{"formula": "Pd2IrGaZr2Y", "sg": "Pnma", "xc": "ML-r²SCAN", "ratio of absorption cross-section to particle volume for a small sphere suspended in water at wavelengths of 700 to 1350 nm [μm²/μm³]": 5.83}